Output of a DFT surrogate for materials that may not exist (not simulated directly):

Q: What does ML-r²SCAN+U give for Eu₂Nb₉Ga₆Pb₄O (I-42m, no. 121)?
A: The predicted band gap is 0.0 eV.

Q: What does ML-r²SCAN+rVV10 give for wadeite-type K₂HfSi₃O₉?
A: The predicted band gap is 5.6 eV.

Task: estimate the ML-r²SCAN+rVV10 result for Ba₂GaTaO₆ (Fm-3m, no. 225).
Answer: predicted band gap 4.4 eV

Q: What does ML-DFT-r2SCAN give for RbLu(SO₄)₂ (R-3, no. 148)?
A: The predicted band gap is 6.7 eV.

Q: What does ML-DFT-r2SCAN give for Hf₂ScMnAl₆Cu₈ (C2/m, no. 12)?
A: The predicted band gap is 0.0 eV.

Q: What does ML-r²SCAN+rVV10 give for CoAs₆H₂O₄N₂·4H₂O (P-1, no. 2)?
A: The predicted band gap is 2.1 eV.

Q: What does ML-r²SCAN+U give for Sr₂La₃NiFe₄O₁₅ (R3m, no. 160)?
A: The predicted band gap is 0.0 eV.

Q: What does ML-DFT-r2SCAN give for La₈Ni₅Au (I-4, no. 82)?
A: The predicted band gap is 0.0 eV.